# Surrogate-model predictions for possibly hypothetical materials

[ML-r²SCAN+rVV10 with HSE06 band edges] Bi2Ca2Se5 (P-3m1, trigonal), lanthanum dopant on a calcium site, under the most favorable growth conditions for the defect (remark: further charges may be stable): formation energy with Fermi level in mid gap = 0.23 eV